Estimated by a model fitted to DFT

Calculations on SrS(100) [Fm-3m] on YF3(010) [Pnma] with ML-predicted r²SCAN+rVV10 yield a W_sep of 0.54 J/m2.
Calculations on Na(110) [Im-3m] on SrGa4(112) [I4/mmm] with ML-predicted r²SCAN+rVV10 yield a W_sep of 0.86 J/m2.
With ML-predicted r²SCAN+rVV10, we obtain for PrMg2(111) [Fd-3m] on Cu3Al(100) [Pmmn] a W_sep of 2.33 J/m2.
Calculations on Ti5Te4(110) [I4/m] on ScB2(10-11) [P6/mmm] with ML-predicted r²SCAN+rVV10 yield a W_sep of 1.33 J/m2.
Calculations on Ag2BaGeS4(100) [I-42m] on PbI2(0001) [P6_3mc] [4H polytype] with ML-predicted r²SCAN+rVV10 yield a W_sep of 0.2 J/m2.
With ML-predicted r²SCAN+rVV10, we obtain for Ta5B6(010) [Cmmm] on CdSe(110) [F-43m] (remark: this method failed a lab check: work of separation) a W_sep of 1.22 J/m2.
Calculations on P42/nmc Nb4O5(101) on I4/m Nb4N5(100) with ML-predicted r²SCAN+rVV10 yield a W_sep of 2.88 J/m2.
With ML-predicted r²SCAN+rVV10, we obtain for Cu(111) [Fm-3m] on Ca3SiO(110) [Pnma] (remark: this method failed a lab check: work of separation) a W_sep of 1.8 J/m2.
Calculations on Ni(100) [Fm-3m] on TiAl3(112) [I4/mmm] with ML-predicted r²SCAN+rVV10 yield a W_sep of 4.35 J/m2.
With ML-predicted r²SCAN+rVV10, we obtain for Ta2AlC(0001) [P6_3/mmc] on SrMg(111) [Pm-3m] a W_sep of 2.81 J/m2.
With ML-predicted r²SCAN+rVV10, we obtain for Pnnm Pd2B(110) on I4/mmm WSi2(001) a W_sep of 2.9 J/m2.
With ML-predicted r²SCAN+rVV10, we obtain for LaNi2(100) [Fd-3m] on 4H SiC(11-20) (remark: this method failed a lab check: work of separation) a W_sep of 3.05 J/m2.
Calculations on MgBe2N2(0001) [P-3m1] on SmSI(0001) [R-3m] with ML-predicted r²SCAN+rVV10 yield a W_sep of 0.23 J/m2.
With ML-predicted r²SCAN+rVV10, we obtain for LaZn5(0001) [P6/mmm] on SrMg2Bi2(10-11) [P-3m1] (remark: this method failed a lab check: work of separation) a W_sep of 1.16 J/m2.
With ML-predicted r²SCAN+rVV10, we obtain for Zr2InN(0001) [P6_3/mmc] on CoAl2O4(111) [Fd-3m] (remark: this method failed a lab check: work of separation) a W_sep of 2.45 J/m2.
Calculations on Ta5B6(010) [Cmmm] on AlAs(100) [F-43m] with ML-predicted r²SCAN+rVV10 (remark: this method failed a lab check: work of separation) yield a W_sep of 1.91 J/m2.
With ML-predicted r²SCAN+rVV10, we obtain for Fm-3m CoSi2(111) on P6/mmm YCu5(10-10) a W_sep of 2.95 J/m2.
Calculations on HfO2(001) [Pbca] on SiO2(001) [I-42d] with ML-predicted r²SCAN+rVV10 yield a W_sep of 3 J/m2.
With ML-predicted r²SCAN+rVV10, we obtain for CoSi(110) [P2_13] on SrCaSi(100) [Pnma] (remark: this method failed a lab check: work of separation) a W_sep of 1.65 J/m2.
With ML-predicted r²SCAN+rVV10, we obtain for RuAs2(001) [Pnnm] on SrAs(10-10) [P-62m] a W_sep of 1.71 J/m2.
With ML-predicted r²SCAN+rVV10, we obtain for WN(0001) [P-6m2] on BaNbO3(100) [Pm-3m] a W_sep of 3.27 J/m2.
Calculations on RuAl(110) [Pm-3m] on B6P(10-11) [R-3m] with ML-predicted r²SCAN+rVV10 (remark: this method failed a lab check: work of separation) yield a W_sep of 4.51 J/m2.
With ML-predicted r²SCAN+rVV10, we obtain for Tb(0001) [P6_3/mmc] on NbC(100) [Fm-3m] a W_sep of 2.84 J/m2.
With ML-predicted r²SCAN+rVV10, we obtain for Fm-3m Ag(100) on I4/mcm Ba3TiS5(001) (remark: this method failed a lab check: work of separation) a W_sep of 0.86 J/m2.
With ML-predicted r²SCAN+rVV10, we obtain for IrGe4(10-10) [P3_121] on BiVO4(11-1) [C2/c] (remark: this method failed a lab check: work of separation) a W_sep of 0.88 J/m2.
Calculations on LaZn(110) [Pm-3m] on Ca2Al2O5(010) [Ima2] with ML-predicted r²SCAN+rVV10 (remark: this method failed a lab check: work of separation) yield a W_sep of 1.85 J/m2.
With ML-predicted r²SCAN+rVV10, we obtain for I4/m Ga2Te5(101) on R-3c NaNO3(10-14) a W_sep of 0.21 J/m2.
Calculations on Pm-3m YMg(110) on Pm-3m HfRu(100) with ML-predicted r²SCAN+rVV10 yield a W_sep of 4.52 J/m2.
Calculations on LuRh2(110) [Fd-3m] on Y2O3(110) [Ia-3] with ML-predicted r²SCAN+rVV10 (remark: this method failed a lab check: work of separation) yield a W_sep of 1.78 J/m2.
Calculations on GaS(0001) [P6_3/mmc] on ThCu2P2(0001) [P-3m1] with ML-predicted r²SCAN+rVV10 yield a W_sep of 0.4 J/m2.
Calculations on Ti2AlN(0001) [P6_3/mmc] on Hf3Si2(111) [P4/mbm] with ML-predicted r²SCAN+rVV10 yield a W_sep of 4.27 J/m2.
Calculations on NiSi(001) [Pnma] on CoPt(100) [P4/mmm] with ML-predicted r²SCAN+rVV10 yield a W_sep of 4.4 J/m2.